Task: estimate the ML-r²SCAN result for the (1 1 -1) facet of Hg11TcTe4S8 (P1).
Answer: adsorption energy of OH by r2SCAN 0.5 eV

Q: What does ML-r2SCAN+rVV10 give for Si21As20Te15Se44 glass (at.%) (remark: a learned potential made the glass)?
A: The density is 3.9 g/cm³.

Task: estimate the ML-r2SCAN+U result for RhF3 (P42/mbc) (remark: without LO-TO splitting).
Answer: highest zone-center phonon frequency 606 cm⁻¹

Task: estimate the ML-HSE06 + spin-orbit coupling result for the In0.4375Al0.125Ga0.4375P/GaAsP (P fraction 0.125) interface grown on GaAs(001) (remark: this method failed a lab check).
Answer: electron barrier from the first layer into the second -0.2 eV

Task: estimate the ML-r2SCAN+U+rVV10 result for MnH6RuCN3O3 (P222_1).
Answer: mean electron effective mass 6 electron masses

Q: What does ML-r²SCAN give for W2AgO (Cmmm)?
A: The resistivity at 300 K is 16 μΩ cm.

Task: estimate the ML-r2SCAN+rVV10 result for R-3c TeO3(0001) on Pna21 ZnGeN2(010) (remark: this method failed a lab check).
Answer: work of separation 2.6 J/m²

Task: estimate the ML-r²SCAN result for the Al2O3–Nb3Ir interface (remark: a learned potential made the glass).
Answer: unrelaxed work of separation 2.7 J/m²

Task: estimate the ML-r2SCAN+rVV10 result for the (0 0 1) facet of zinc tin antimonide (ZnSnSb2) (P-42c).
Answer: surface energy 0.6 J/m²

Task: estimate the ML-r2SCAN+rVV10 result for a Ca(001)/B-ended ZrB2(0001) stack (remark: this method failed a lab check).
Answer: work of separation 3.7 J/m²

Q: What does ML-r2SCAN+rVV10 give for amorphous La60Zr25Al15 oxide (remark: a learned potential made the glass)?
A: The density is 5.7 g/cm³.

Q: What does ML-r2SCAN+rVV10 give for a neutral Se vacancy in MgAl2Se4 (C2/m) (Se-rich)?
A: The formation energy is 3.0 eV.

Q: What does ML-r2SCAN+rVV10 give for the (11-20) surface of NaLiMgTe2 (P3m1)?
A: The ionization potential is 5.2 eV.

Q: What does ML-r²SCAN give for the (0001) facet of SrCa10La5Rh3 (R-3m)?
A: The work function is 2.7 eV.

Task: estimate the ML-r2SCAN+rVV10 result for RbBr·H2O (Pmma).
Answer: estimated band gap 4.9 eV

Task: estimate the ML-r²SCAN result for LiScGeS4 (P4_122).
Answer: hole mass 1.1 m_e

Task: estimate the ML-r²SCAN result for Ba4Zn3Cl14 (P-62m).
Answer: hole mass 7 m_e

Task: estimate the ML-r2SCAN+rVV10 result for TaC(100) on top of LiBr(100) (remark: this method failed a lab check).
Answer: work of separation 0.5 J/m²

Task: estimate the ML-r²SCAN result for a V_N (q = 0) center in Al2N (Pc) (N-rich).
Answer: formation energy 3.9 eV

Q: What does ML-HSE give for a Mn_Hg center in Ba2CuHg2P3 (P6_3/mmc) (remark: further charges may be stable)?
A: The transition level above valence band (0/-1) is 0.4 eV.

Q: What does ML-r²SCAN give for barium pyrovanadate (Ba2V2O7) (P2_1/c)?
A: The electronic permittivity by r2SCAN is 3.5.

Task: estimate the ML-r²SCAN result for a V_Au (q = 0) center in Pd5AuIn4 (P4/mmm) (Au-rich).
Answer: formation energy 0.6 eV

Q: What does ML-r2SCAN+rVV10 give for a Tl(0001)/Y2SiO5(−111) stack (remark: this method failed a lab check)?
A: The work of separation is 0.6 J/m².

Task: estimate the ML-r²SCAN result for Hf3Zr on amorphous ZrO2 (remark: a learned potential made the glass).
Answer: unrelaxed work of separation 4.4 J/m²

Task: estimate the ML-HSE result for an In_Cd center in stannite Ag2CdSnS4 (remark: further charges may be stable).
Answer: transition level above valence band (+1/0) 1.3 eV

Q: What does ML-r²SCAN give for (Ga2O3)0.435(Y2O3)0.304(SiO2)0.261 glass (remark: a learned potential made the glass)?
A: The static dielectric constant is 13.

Q: What does ML-r2SCAN+rVV10 with HSE06 band edges give for R-3c CaCO3(10-14) on Pnma Sb2S3(100)?
A: The valence offset (film less substrate) is -1.8 eV.

Q: What does ML-r²SCAN give for Pd3Zn2Si (Cmmm)?
A: The plasma frequency is 6.6 eV.

Task: estimate the ML-r2SCAN with HSE06 band edges result for a V_Zn center in Cd3ZnTe4 (Pmn2_1) (remark: further charges may be stable).
Answer: transition level above valence band (0/-1) 0.4 eV

Q: What does ML-r2SCAN+rVV10 give for 2L-TaReS4 (remark: this method failed a lab check)?
A: The work of separation is 0.35 J/m².

Task: estimate the ML-r2SCAN+rVV10 result for Fm-3m NaH(100) on R-3 CaPtF6(01-12) (remark: this method failed a lab check).
Answer: work of separation 0.5 J/m²

Q: What does ML-r²SCAN give for the (120) surface of Ge2TeS6 (Cmmm)?
A: The surface energy is 0.1 J/m².